Surrogate-model predictions

formula	symmetry	system	theory	remark	result
theta-Al2O3	-	substitutional Zn on the Al site adjacent to Ge on the Al sublattice	ML-estimated HSE06	-	binding energy for E_F pinned at mid-gap 0.61 eV
quartz-type GeO2	-	Al on the Ge site paired with Si substituting for Ge	surrogate HSE06	-	energy gain upon Al_Ge(0) + Si_Ge(0) → Al_Ge–Si_Ge(0) 0.17 eV
silicon	-	nearest-neighbor pair of an extra, interstitial sodium atom and zinc substituting for silicon	ML-estimated HSE06	-	E_B (neutral) 1.58 eV
HfZrO4	Pc	P on Hf's site next to interstitial O, an ordered alloy	estimated HSE06	-	binding energy when E_F lies at the host's own trapped hole's level -0.04 eV
2H-AlN	-	complex of Hf in place of one Al atom and Na substituting for Al	ML-predicted HSE06	shallow levels aren't counted	E_C − ε(+1/0) 4.8 eV
cubic diamond (C)	-	nearest-neighbour configuration of a single In atom replacing C and Mg substituting for C	surrogate HSE06	-	binding energy at E_F = the conduction band's bottom 0.12 eV
zinc-blende GaAs	-	Sn replacing a Ga atom beside substitutional Ca on the Ga sublattice	ML-predicted HSE06	-	neutral complex dissociation energy 1.61 eV
wurtzite BeO	-	single Mo atom replacing Be and substitutional Li on the Be site side by side	ML-estimated HSE06	shallow levels aren't counted	E(-1/-2) − E_VBM 8.56 eV